Estimates for ideal, clean interfaces

spinel Co<sub>3</sub>O<sub>4</sub>(110) deposited on monoclinic Pb<sub>2</sub>O<sub>3</sub>(100) / estimated r²SCAN+rVV10 / work of separation (WoS): 1.34 J/m^2
P-62m Pt2Ge(10-11) on P213 PtAl(100) / estimated r²SCAN+rVV10 / work of separation (WoS): 2.83 J/m^2
α-V<sub>3</sub>S(101) deposited on cubic Cu<sub>3</sub>Au(111) / estimated r²SCAN+rVV10 / work of separation (WoS): 2.84 J/m^2
fcc Cu(111) deposited on wurtz-kesterite Ag<sub>2</sub>ZnSiS<sub>4</sub>(010) / estimated r²SCAN+rVV10 (remark: this method failed a lab check: work of separation) / work of separation (WoS): 1.19 J/m^2
I4/mcm Mo5Ge3(100) on Fd-3m YNi2(100) / estimated r²SCAN+rVV10 / work of separation (WoS): 2.92 J/m^2
tetragonal V<sub>3</sub>B<sub>2</sub>(201) deposited on hexagonal Hf<sub>5</sub>Ge<sub>3</sub>(10-10) / estimated r²SCAN+rVV10 / work of separation (WoS): 4.71 J/m^2
Fm-3m Au(111) on I4/mcm Zr2Ni(211) / estimated r²SCAN+rVV10 / work of separation (WoS): 3.99 J/m^2
Fm-3m Rh(111) on I41/amd YSi2(103) / estimated r²SCAN+rVV10 / work of separation (WoS): 4.04 J/m^2
cubic PdCu<sub>3</sub>(100) deposited on cubic LaPb<sub>3</sub>(100) / estimated r²SCAN+rVV10 / work of separation (WoS): 2.43 J/m^2
rhombohedral CdCN<sub>2</sub>(01-12) deposited on tetragonal BaO<sub>2</sub>(001) / estimated r²SCAN+rVV10 / work of separation (WoS): 0.5 J/m^2
rhombohedral Pt<sub>3</sub>Te<sub>4</sub>(0001) deposited on bcc Na(100) / estimated r²SCAN+rVV10 / work of separation (WoS): 0.92 J/m^2
orthorhombic NiSi(011) deposited on cubic C(100) / estimated r²SCAN+rVV10 (remark: this method failed a lab check: work of separation) / work of separation (WoS): 3.29 J/m^2
Fm-3m TbTe(100) on P-3m1 MgCl2(0001) / estimated r²SCAN+rVV10 (remark: this method failed a lab check: work of separation) / work of separation (WoS): 0.32 J/m^2
hexagonal MoN(10-11) deposited on 413 MAX phase AlTi<sub>4</sub>N<sub>3</sub>(0001) / estimated r²SCAN+rVV10 / work of separation (WoS): 4.99 J/m^2
cubic ScB<sub>12</sub>(111) deposited on orthorhombic W<sub>2</sub>C(010) / estimated r²SCAN+rVV10 / work of separation (WoS): 5.36 J/m^2
bcc Na(100) deposited on rhombohedral Y<sub>2</sub>C(10-14) / estimated r²SCAN+rVV10 / work of separation (WoS): 0.67 J/m^2
NaCl-type ThGe(100) deposited on cubic TaN(100) / estimated r²SCAN+rVV10 / work of separation (WoS): 2.04 J/m^2
cubic ZnS(110) deposited on perovskite NdRhO<sub>3</sub>(100) / estimated r²SCAN+rVV10 / work of separation (WoS): 1.4 J/m^2
NiAl(110) on rock salt-structured NbN(110) / estimated r²SCAN+rVV10 (remark: this method has passed no lab check, and failed one on pairs that react) / interfacial cleavage energy: 2.82 J/m^2
P-3m1 Ag2F(01-11) on F-43m ErNiSb(110) / estimated r²SCAN+rVV10 (remark: this method failed a lab check: work of separation) / work of separation (WoS): 2.21 J/m^2
Fm-3m HfC(100) on P63/mmc Ti(0001) / estimated r²SCAN+rVV10 / work of separation (WoS): 3.46 J/m^2
Ta(110) on TaN-ended TaN(11−21) (ε-TaN structure) / estimated r²SCAN+rVV10 (remark: this method has passed no lab check, and failed one on pairs that react) / interfacial cleavage energy: 4.29 J/m^2
CsCl-type PrHg(111) deposited on cubic CdTe(110) / estimated r²SCAN+rVV10 (remark: this method failed a lab check: work of separation) / work of separation (WoS): 1.46 J/m^2
tetragonal TiAl(101) deposited on monoclinic Cu<sub>2</sub>SiS<sub>3</sub>(010) / estimated r²SCAN+rVV10 (remark: this method failed a lab check: work of separation) / work of separation (WoS): 2.1 J/m^2